Estimates for ideal, clean interfaces

Formula  Theory  Remark  Work of separation [J/m2]
boron arsenide (110) on top of SrCaSi(100)  ML-r²SCAN+rVV10  -  0.9
Zr2Ni(110) on top of distrontium germanide (100)  ML-r²SCAN+rVV10  this method failed a lab check: work of separation  1.8
Ta(110) on Pt-ended PtCoO2(0001) (delafossite structure)  ML-r²SCAN+rVV10  this method has passed no lab check, and failed one on pairs that react  7.1
Hf5Ge3(10-10) on top of NdHg(110)  ML-r²SCAN+rVV10  -  2.8